Learned estimates of DFT results for real and hypothetical materials:

ML-r2SCAN run on TmMgTe in P-62m, hexagonal finished: resistivity times mean free path = 30.5 ×10⁻¹⁶ Ω m²
ML-r2SCAN run on Yb2Ge in Pnma, orthorhombic finished: resistivity times mean free path = 119 ×10⁻¹⁶ Ω m²
ML-r²SCAN+rVV10 run on HfSiTe in P4/nmm finished: resistivity times mean free path = 28.1 ×10⁻¹⁶ Ω m²
ML-r2SCAN run on Y2CP in P1 finished: resistivity times mean free path = 125 ×10⁻¹⁶ Ω m²
ML-r2SCAN run on Y2Mg3Zn2 in C2/m, monoclinic finished: resistivity times mean free path = 15.6 ×10⁻¹⁶ Ω m²
ML-r2SCAN run on Pt2CuSi4 in R-3m, rhombohedral finished: resistivity times mean free path = 12.5 ×10⁻¹⁶ Ω m²
ML-r2SCAN run on PtCu2Ir in Pmmn, orthorhombic finished: resistivity times mean free path = 10.0 ×10⁻¹⁶ Ω m²
ML-r2SCAN run on Ba3AlGe3 in Imm2, orthorhombic finished: resistivity times mean free path = 39.9 ×10⁻¹⁶ Ω m²
ML-r2SCAN run on Co2IrPd in P4/mmm finished: resistivity times mean free path = 8.2 ×10⁻¹⁶ Ω m²
ML-r2SCAN run on La6Ni6BiAu in P1, triclinic finished: resistivity times mean free path = 33.6 ×10⁻¹⁶ Ω m²
ML-r2SCAN run on TiNiPtGa in I-4m2, tetragonal finished: resistivity times mean free path = 62.1 ×10⁻¹⁶ Ω m²
ML-r2SCAN run on Hf12C8Sb9 in R-3m, rhombohedral finished: resistivity times mean free path = 24.5 ×10⁻¹⁶ Ω m²
ML-r2SCAN run on La2Ti3AlGe4 in P-4m2, tetragonal finished: resistivity times mean free path = 38.0 ×10⁻¹⁶ Ω m²
ML-r2SCAN run on Hf2TiNiC in P4/mmm, tetragonal finished: resistivity times mean free path = 20.9 ×10⁻¹⁶ Ω m²
ML-r2SCAN run on Ho4PtGa12 in Im-3m, cubic finished: resistivity times mean free path = 30.5 ×10⁻¹⁶ Ω m²
ML-r2SCAN run on Sr2HfNbO6 in I-4m2 finished: resistivity times mean free path = 24.6 ×10⁻¹⁶ Ω m²
ML-r2SCAN run on Nb2ZnIn in P4/mmm, tetragonal finished: resistivity times mean free path = 13.3 ×10⁻¹⁶ Ω m²
ML-r2SCAN run on La4RhZn3 in C2/m finished: resistivity times mean free path = 20.2 ×10⁻¹⁶ Ω m²
ML-r²SCAN+rVV10 run on Ca5N3 in P-1, triclinic finished: resistivity times mean free path = 172 ×10⁻¹⁶ Ω m²
ML-r2SCAN run on Mg2In5 in C2/c, monoclinic finished: resistivity times mean free path = 11.5 ×10⁻¹⁶ Ω m²
ML-r2SCAN run on Mn3PtPd12 in P4/mmm, tetragonal finished: resistivity times mean free path = 10.2 ×10⁻¹⁶ Ω m²
ML-r2SCAN run on Y2MgCu2 in Cmmm finished: resistivity times mean free path = 13.1 ×10⁻¹⁶ Ω m²
ML-r2SCAN run on Ba5Ta2Zn5 in C222, orthorhombic finished: resistivity times mean free path = 40.1 ×10⁻¹⁶ Ω m²
ML-r2SCAN run on Nd2Al3Ge6 in Cmcm, orthorhombic finished: resistivity times mean free path = 30.1 ×10⁻¹⁶ Ω m²
ML-r2SCAN run on Ba5Al in Cmmm, orthorhombic finished: resistivity times mean free path = 58.0 ×10⁻¹⁶ Ω m²
ML-r2SCAN run on WFe14Si in Cmmm finished: resistivity times mean free path = 15.3 ×10⁻¹⁶ Ω m²
ML-r²SCAN+rVV10 run on La5Ho10Sb8 in P4mm, tetragonal finished: resistivity times mean free path = 30.6 ×10⁻¹⁶ Ω m²
ML-r2SCAN run on Mo5Si2 in Pmm2, orthorhombic finished: resistivity times mean free path = 12.4 ×10⁻¹⁶ Ω m²
ML-r²SCAN+rVV10 run on Y6Si2AsTe3 in C2/m, monoclinic finished: resistivity times mean free path = 37.9 ×10⁻¹⁶ Ω m²
ML-r2SCAN run on La4IrGe3 in Pmm2, orthorhombic finished: resistivity times mean free path = 25.3 ×10⁻¹⁶ Ω m²
ML-r2SCAN run on NiPt3Si4 in P21/m, monoclinic finished: resistivity times mean free path = 17.4 ×10⁻¹⁶ Ω m²
ML-r2SCAN run on YNiSi3 in I4mm, tetragonal finished: resistivity times mean free path = 17.9 ×10⁻¹⁶ Ω m²